Estimated by a model fitted to DFT

With ML-HSE06, we obtain for N(i) carrying total charge +1 in Sc2O3 (bixbyite) an energy barrier for diffusion (excluding formation) of 1.98 eV.

Calculations on the +4 state of Hf interstitial in zinc-blende ZnSe with ML-estimated HSE06 yield a diffusion barrier of 1.81 eV.